Estimates, from a fitted model

Columns: ML-estimated dielectric constant; ML-estimated atomic volume [Å³]; ML-estimated band gap [eV]; ML-estimated dielectric constant ε_∞
zirconium(IV) bromide: 6.0 33.3 3.69 3.77
CrAs₃P: 21.9 17.85 0.12 19.3
Ca₂NdTaO₆: 26.8 13.58 4.50 4.11
LaCuSb₂OF₁₃: 5.5 14.70 3.90 2.08
AgV0.7Nb0.3O3: 18.1 13.13 2.18 5.1
SrSe₂S₅: 9.9 25.1 2.19 5.6
Ca₄PrSb₃O₁₀: 11.9 16.45 3.47 3.84
NiZrO₃: 16.2 10.94 3.57 4.53